NaErP2S6 (P-31c); ML-DFT (r2SCAN); electronic dielectric permittivity εel (r2SCAN meta-GGA) 4.55
ZrCu5 on AlN(0001); ML-DFT (r2SCAN); interfacial energy 1.68 J/m2
Mo(110) on SnO2(110) (rutile structure); ML-r²SCAN+rVV10 with HSE06 band edges; n-type SBH -0.38 eV
glassy Al-Si-Mg-O (cation ratio Al:Si:Mg = 61:23:16); ML-r²SCAN+rVV10 (remark: a learned potential made the glass); elastic modulus 123 GPa
Na10As9Te20 (I4/m); ML-r²SCAN+rVV10; estimated band gap 0.00 eV
Sr3ZnNb2O9 (P-3m1), Nb_Zn center, in the growth that favours it most; ML-r²SCAN with HSE06 band edges (remark: further charges may be stable); defect formation enthalpy with the Fermi energy at midgap -2.50 eV
BaSrAu4 (105) surface (Immm); ML-DFT (r2SCAN); workfunction 2.97 eV
amorphous Si59Al41 oxynitride with 25% N; ML-r²SCAN+rVV10 (remark: a learned potential made the glass); formation energy -2.51 eV per atom